According to ML-r2SCAN, KSr3O2 (space group Cmcm) has a shear modulus G of 7.3 GPa. At the ML-PBEsol level, Au13Be11Zn2 (space group Cmmm) shows a shear modulus G of 39.0 GPa.